These calculated values have been blurred a little, so none is exact.

In this work, the activation energy of diffusion for Ni migration by the vacancy mechanism in Au (Fm-3m, fcc, on Au's site, paired with a vacancy of Au) (remark: 2 of the search's elastic bands or relaxations gave no result, which could hide a lower path) at the approximate r2SCAN level is about 1.7 eV.
Estimated activation energy of diffusion for Sn migration by the vacancy mechanism in Ta (Im-3m, bcc, on Ta's site, paired with a vacancy of Ta) (approximate r2SCAN): 3.14 eV.
The approximate r2SCAN activation energy of diffusion for the Cu–vacancy pair moving on the Ti sublattice in hcp Ti is about 3.32 eV.
The approximate r2SCAN functional places the activation energy of diffusion for the vanadium–vacancy pair moving on the Ta sublattice in bcc Ta at 4.08 eV.
The activation energy of diffusion for Re migration by the vacancy mechanism in Nb (Im-3m, bcc, on Nb's site, paired with a vacancy of Nb), according to approximate r2SCAN, is 4.24 eV.
The entry for vanadium migration by the vacancy mechanism in Mo (Im-3m, bcc, on Mo's site, paired with a vacancy of Mo) records the approximate r2SCAN activation energy of diffusion as 4.33 eV.
